These calculated values have been blurred a little, so none is exact.

Using approximate r²SCAN+rVV10 with HSE06 band edges, we find that the E_v(Mo0.5W0.5Se2) - E_v(PtSTe) for monolayer PtSTe stacked on monolayer W0.5Mo0.5Se2 (remark: this method failed a lab check: barrier for holes) is 0.02 eV.
The approximate r²SCAN+rVV10 with HSE06 band edges number for the E_v(WSSe) - E_v(PdS2) of monolayer PdS2 stacked on monolayer WSSe (remark: this method failed a lab check: barrier for holes) is about 0.9 eV.
Note that the approximate r²SCAN+rVV10 with HSE06 band edges E_v(WTe2) - E_v(ZrSeS) for monolayer ZrSeS stacked on monolayer WTe2 (remark: unreliable, as it has next to no gap; this method failed a lab check: barrier for holes) is 1.52 eV.
In this work, the E_v(In2Se3-tet) - E_v(BiBrTe) for monolayer BiBrTe stacked on monolayer In2Se3-tet (remark: this method failed a lab check: barrier for holes) at the approximate r²SCAN+rVV10 with HSE06 band edges level is about 0.29 eV.
Modelling monolayer BiOI stacked on monolayer SnSe2 (remark: this method failed a lab check: barrier for holes) with approximate r²SCAN+rVV10 with HSE06 band edges, one finds that the E_v(SnSe2) - E_v(BiOI) is about -0.44 eV.
The approximate r²SCAN+rVV10 with HSE06 band edges data give the E_v(SnS2) - E_v(LaOBr) for monolayer LaOBr stacked on monolayer SnS2 (remark: this method failed a lab check: barrier for holes) as about 0.43 eV.
System: monolayer PtSe2 stacked on monolayer MoTeS (remark: this method failed a lab check: barrier for holes); functional: approximate r²SCAN+rVV10 with HSE06 band edges; E_v(MoTeS) - E_v(PtSe2): about -0.17 eV.
The E_v(Bi2Te3) - E_v(SnSe2) that approximate r²SCAN+rVV10 with HSE06 band edges assigns to monolayer SnSe2 stacked on monolayer Bi2Te3 (remark: this method failed a lab check: barrier for holes) is about 1.13 eV.
Turning to BiI3 on GeSe (remark: this method failed a lab check: barrier for holes), the approximate r²SCAN+rVV10 with HSE06 band edges E_v(GeSe) - E_v(BiI3) amounts to about 1.3 eV.
[approximate r²SCAN+rVV10 with HSE06 band edges] The E_v(InSe) - E_v(GeSe) for monolayer GeSe stacked on monolayer InSe (remark: this method failed a lab check: barrier for holes) is about -1.46 eV.
